# ML estimates (not simulated directly)

| formula | space group | functional | hole mass [m_e] |
|---|---|---|---|
| GdGe8B7N16Cl8 | P3 | ML-r²SCAN+rVV10 | 3.18 |